Estimates for ideal, clean interfaces

formula, theory, remark, work of separation (WoS) [J m-2]
I4/mmm Gd2BiO2 (001)/R-3m NaHoS2 (10-14), ML-estimated r2SCAN+rVV10, this method failed a lab check: work of separation, 1.62
P4/nmm InBi(001) on R-3c LaCuO3(01-12), ML-estimated r2SCAN+rVV10, -, 1.74
I-42d CuInS2 (110)/Pbca ZnAs (010), ML-estimated r2SCAN+rVV10, -, 0.8
Fm-3m Pb (110)/P63/mmc PtSn (10-10), ML-estimated r2SCAN+rVV10, -, 1.48